A machine-learned model estimated all of the following values to approximate the stated functional; they are not calculations or measurements. Some random noise has been added.

Result for one Co atom in an interstitial position in the first coordination shell of the S_i defect in Si2N2O (Cmc21), ML-HSE06 level, defect binding energy (pair and separate parts all uncharged, positive means bound): 3.9 eV.
Property: pairing energy (isolated neutral defects minus neutral pair, positive if bound); system: Li substituting for Ge directly beside a single Na atom replacing Ge in germanium; ML-HSE06 value: 2.4 eV.
In the ML-HSE06 description of the Fe-on-Zn substitution immediately neighbouring the Sb-on-Te substitution in zinc-blende ZnTe, the pairing energy (isolated neutral defects minus neutral pair, positive if bound) is 2.4 eV.
Evaluating the energy of segregation (dopant at the optimal interface site minus dopant in the semiconductor) for a single Ta interstitial at the junction of amorphous SiO1.22N0.52 and Si(001) (remark: an idealized interface; a learned potential made the glass) with ML-r2SCAN gives about -0.3 eV.
In the case of the Al_i defect at the buried interface of Ta5Si3-covered Si(111) (remark: an idealized interface), the segregation energy (final minus initial energy as the dopant leaves the semiconductor interior for the best interface site) from ML-r2SCAN is -2.19 eV.
Property: complex binding energy (sum of the two neutral formation energies minus that of the neutral pair); system: a substitutional Mo atom directly beside a substitutional Ge atom in Si; ML-HSE06 value: 0.19 eV.
Our ML-HSE06 estimate of the pair binding strength (energy by which the neutral pair lies below its separate neutral constituents) for Cr occupying one Ga site as a nearest neighbour of a single H atom replacing Sb in GaSb (F-43m) is about 0.5 eV.
Our ML-HSE06 estimate of the binding energy (energy released when two neutral defects form a neutral pair) for Mo at an interstitial site paired with one Pd atom in place of a host N atom at nearest-neighbour distance in orthorhombic Si2N2O is about 4.30 eV.
Method: ML-HSE06; property: incremental interstitial binding energy; structure: the complex formed when the N interstitial joins a vacancy whose nearest neighbours include one Mg in Ge (Fd-3m) (remark: all defects neutral); value: 3.37 eV.
The value we adopt for the ML-HSE06 pair stabilization energy (energy saved by combining two neutral defects into a neutral complex) of a defect pair in wurtzite BeO with the W interstitial next to Re occupying one Be site is 2.1 eV.
Q: What is the ML-HSE06 binding energy (cost of moving the two defects far apart, all species neutral) for the H-on-Ge substitution and a single Li interstitial in adjacent positions in the SiGe (F-43m) lattice? A: about 1.4 eV.
For reference, the ML-r2SCAN work of separation (relaxed separated slabs minus the joined interface, per unit area, with the impurity on its preferred side) for an overlayer of Ni(111) on MgGa2O4(001) (spinel structure) with an amount of Cl equivalent to 0.61 ML at the buried interface (remark: not checked against measurements) is 0.0 J/m2.
Going by ML-r2SCAN+rVV10, the interfacial work of separation for Co(0001) bonded to N-ended δ-MoN-type MoN(11-20) with 2.7 atoms of H per square nanometre in between (remark: this method has passed no lab check, and failed one on pairs that react) should be 2.08 J/m².
